Estimates, from a fitted model

Columns: ML-estimated fundamental gap [electronvolts]; ML-estimated volume per atom [Å³ per atom]; ML-estimated room-temperature thermal conductivity [W/(m K)]; ML-estimated formation enthalpy [eV/at.]
Cu1.01Zn1.99InS4 = 2.05, 20, 5.2, -0.82
AlCu0.02P0.98 = 2.45, 20, 33.7, -0.79
Ba3Si0.78Ge0.22O = 0.53, 31, 0.55, -1.41
Ce6Se17Sn4 = 0.92, 26, 0.70, -1.44
Y2CdO4 = 4.18, 14.9, 4.99, -3.18
Ga1.84Bi0.16O3 = 4.35, 10.9, 4.50, -2.14
KMgN = 1.84, 16.9, 5.5, -0.45
Mg0.52Zn0.48O = 4.59, 11.2, 15.3, -2.47
Al0.49Ho0.51VO4 = 3.30, 12.3, 4.39, -2.99
K7NbSb4 = 1.12, 38, 0.83, -0.54
P4Pt = 0.44, 16.6, 25.0, -0.55
Lu2ZnS4 = 2.75, 23, 3.17, -1.91
Cs3Ge3Sb9SeO23 = 3.10, 18.3, 1.23, -1.64
Cu0.95Rb0.05Hg2GaTe4 = 0.46, 30, 1.07, -0.26
CeP2Rb2 = 1.13, 32, 1.50, -0.96
RbAg5(SbS4)2 = 1.81, 25, 0.294, -0.32
Rb0.12Dy2.88S4 = 2.30, 22, 1.96, -2.34
V0.23Mo0.77O2 = 0.74, 10.6, 7.1, -2.15
Sc0.1Bi1.9O3 = 3.07, 16.3, 1.08, -1.37
As2Se0.12Te2.88 (#166) = 0.59, 28, 1.01, -0.06
LaSnPO = 0.82, 22, 3.05, -1.90
AgAl0.93Ga0.07Te2 = 2.13, 30, 1.05, -0.43
Cs2In0.21Sn0.91I5.79 = 1.16, 45, 0.354, -1.07
Sr3Sm2TeO9 = 4.06, 14.7, 1.81, -3.02
KBiTe6As2 = 0.49, 33, 0.59, -0.26
Cd0.79Zn0.21O = 2.50, 12.4, 4.37, -1.41
Ba2P0.85Bi1.15Se5 = 1.36, 30, 0.458, -1.19
In2FeS3.67Se0.33 (#227) = 1.37, 22, 1.88, -0.69
CsTaTe3 (#14) = 0.32, 36, 0.53, -0.73
As1.75P0.25SeO6 = 4.02, 13.3, 2.85, -1.25
SbS3.75Te0.25 (C2/c) = 1.70, 25, 1.01, -0.14
Sb2SeO2 = 1.48, 18.2, 1.49, -1.03